# A fitted model's guesses (not first-principles results)

Within ML-r2SCAN+rVV10 with HSE06 band edges, CuInS2(103) (I-42d) covered by Sc2S3(001) (Fddd) is found to have a valence offset (film less substrate) of -0.68 eV.
P-4m2 AlInAs2(100) [zincblende (110)] on P-3m1 La2O2S(01-11) was studied in ML-r2SCAN+rVV10 with HSE06 band edges, where its valence offset (film less substrate) equals 1.96 eV.
Within ML-r2SCAN+rVV10 with HSE06 band edges, P4/nmm ThOS(001) on F-43m SiGe(110) is found to have a valence offset (film less substrate) of -1.97 eV.
SrSnO3(010) (Pnma) covered by TiO2(100) (P4_2/mnm) was studied in ML-r2SCAN+rVV10 with HSE06 band edges, where its valence offset (film less substrate) equals 0.57 eV.
Cu2ZnGeTe4(001) (I-4) covered by SrSe(100) (Fm-3m) was studied in ML-r2SCAN+rVV10 with HSE06 band edges, where its valence offset (film less substrate) equals -1.12 eV.
ScAl3C3(0001) (P6_3/mmc) covered by GaN(11-20) (P6_3mc) was studied in ML-r2SCAN+rVV10 with HSE06 band edges, where its valence offset (film less substrate) equals -2.52 eV.
I-43m Li3NbO4(100) on Cmce Ba2PdF6(100) was studied in ML-r2SCAN+rVV10 with HSE06 band edges, where its valence offset (film less substrate) equals 0.32 eV.
Sr2SnS4(100) (Ama2) covered by InSe(0001) (P6_3/mmc) was studied in ML-r2SCAN+rVV10 with HSE06 band edges, where its valence offset (film less substrate) equals 0.11 eV.
Within ML-r2SCAN+rVV10 with HSE06 band edges, F-43m ZnS(110) on Fd-3m Ge(111) is found to have a valence offset (film less substrate) of -2.11 eV.
Within ML-r2SCAN+rVV10 with HSE06 band edges, Te2SO7(110) (Pmn2_1) covered by InGaO3(0001) (P6_3/mmc) is found to have a valence offset (film less substrate) of -0.57 eV.
Within ML-r2SCAN+rVV10 with HSE06 band edges, NbBO4(110) (I4_1/amd) covered by CrBr3(0001) (R-3) is found to have a valence offset (film less substrate) of 2.03 eV.
Within ML-r2SCAN+rVV10 with HSE06 band edges, BaCu2O2(100) (I4_1/amd) covered by Er2O2Se(0001) (P-3m1) (remark: 4f levels left out) is found to have a valence offset (film less substrate) of 0.54 eV.
Within ML-r2SCAN+rVV10 with HSE06 band edges, Si(100) (Fd-3m) covered by CaZrO3(010) (Pnma), lattice match 2 is found to have a valence offset (film less substrate) of -3.70 eV.
P-4m2 AlInAs2(100) [zincblende (110)] on Immm CsO(011) was studied in ML-r2SCAN+rVV10 with HSE06 band edges, where its valence offset (film less substrate) equals -0.46 eV.
Ge(111) (Fd-3m) covered by Bi2Te3(0001) (R-3m) was studied in ML-r2SCAN+rVV10 with HSE06 band edges, where its valence offset (film less substrate) equals -0.72 eV.
Within ML-r2SCAN+rVV10 with HSE06 band edges, InN(11-20) (P6_3mc) covered by CrSi2(10-10) (P6_222) is found to have a valence offset (film less substrate) of 1.14 eV.